Estimated by a model fitted to DFT

With surrogate r²SCAN+rVV10, we obtain for an orthorhombic K₂Se₃(110)/hexagonal LiO(10-10) stack a work of separation per unit area of 0.53 J m⁻².

Calculations on Pmn21 WTe2(001) on Fm-3m HfO2(111) with surrogate r²SCAN+rVV10 (remark: this method failed a lab check: work of separation) yield a work of separation per unit area of 0.43 J m⁻².

With surrogate r²SCAN+rVV10, we obtain for P-3m1 Ta2C(10-10) on I41/amd YPO4(110) (remark: this method failed a lab check: work of separation) a work of separation per unit area of 1.94 J m⁻².

Calculations on a monoclinic Co₂Al₉(101)/monoclinic HgCdO₂(100) stack with surrogate r²SCAN+rVV10 (remark: this method failed a lab check: work of separation) yield a work of separation per unit area of 2.48 J m⁻².

With surrogate r²SCAN+rVV10, we obtain for Sn(100) deposited on NiGe(111) (remark: this method has passed no lab check, and failed one on pairs that react) an interface separation energy of 1.35 J m⁻².

Calculations on an α-MoB(001)/trigonal CaI₂(0001) stack with surrogate r²SCAN+rVV10 (remark: this method failed a lab check: work of separation) yield a work of separation per unit area of 0.26 J m⁻².

With surrogate r²SCAN+rVV10, we obtain for Pm-3m CsPbCl3(100) on Fm-3m KCl(100) a work of separation per unit area of 0.26 J m⁻².

With surrogate r²SCAN+rVV10, we obtain for P63/mmc K3Bi(0001) on I41/amd CaCrO4(110) a work of separation per unit area of 0.73 J m⁻².

Calculations on a cubic K₂Pt(110)/chalcopyrite ZnSnSb₂(110) stack with surrogate r²SCAN+rVV10 yield a work of separation per unit area of 1.04 J m⁻².

With surrogate r²SCAN+rVV10, we obtain for La(111) deposited on α-cristobalite-type SiO₂(111) (remark: this method failed a lab check: a work of adhesion's change between two substrates) an interface separation energy of 1.76 J m⁻².

Calculations on P-6m2 LiPd(10-11) on Pm-3m NbIr3(111) with surrogate r²SCAN+rVV10 yield a work of separation per unit area of 3.65 J m⁻².

Calculations on an antifluorite Li₂O(111)/orthorhombic RuGa₂(001) stack with surrogate r²SCAN+rVV10 yield a work of separation per unit area of 0.74 J m⁻².

With surrogate r²SCAN+rVV10, we obtain for Au(111) deposited on rutile-type GeO₂(101) (remark: this method failed a lab check: a work of adhesion's change between two substrates) an interface separation energy of 0.75 J m⁻².

Calculations on a cubic TaN(100)/bcc Ta(110) stack with surrogate r²SCAN+rVV10 yield a work of separation per unit area of 3.64 J m⁻².

Calculations on an orthorhombic Ni₃B(001)/orthorhombic W₂C(010) stack with surrogate r²SCAN+rVV10 yield a work of separation per unit area of 5.09 J m⁻².

With surrogate r²SCAN+rVV10, we obtain for Y(0001) deposited on Al-ended Ti₂AlC(0001) (remark: this method has passed no lab check, and failed one on pairs that react) an interface separation energy of 2.67 J m⁻².

Calculations on a δ-Ni₂Si(100)/cubic ZrO₂(110) stack with surrogate r²SCAN+rVV10 (remark: this method failed a lab check: work of separation) yield a work of separation per unit area of 1.88 J m⁻².

With surrogate r²SCAN+rVV10, we obtain for a wurtz-stannite Cu₂CdSiS₄(010)/wurtz-kesterite Ag₂ZnSiS₄(010) stack a work of separation per unit area of 0.76 J m⁻².

With surrogate r²SCAN+rVV10, we obtain for an orthorhombic ZrPtGe(001)/tetragonal BaHI(001) stack (remark: this method failed a lab check: work of separation) a work of separation per unit area of 0.51 J m⁻².

With surrogate r²SCAN+rVV10, we obtain for a cubic SnF₃(100)/rock-salt LiH(100) stack a work of separation per unit area of 0.45 J m⁻².

With surrogate r²SCAN+rVV10, we obtain for a hexagonal Zn(0001)/monoclinic As₂Te₃(001) stack (remark: this method failed a lab check: work of separation) a work of separation per unit area of 0.54 J m⁻².

Calculations on a trigonal CaZn₂P₂(0001)/trigonal MgAl₂C₂(0001) stack with surrogate r²SCAN+rVV10 yield a work of separation per unit area of 1 J m⁻².

With surrogate r²SCAN+rVV10, we obtain for a cubic MgPd(111)/orthorhombic HfSi(001) stack a work of separation per unit area of 2.99 J m⁻².

Calculations on P4mm BaTiO3(100) on P-3m1 CaZn2P2(0001) with surrogate r²SCAN+rVV10 yield a work of separation per unit area of 0.89 J m⁻².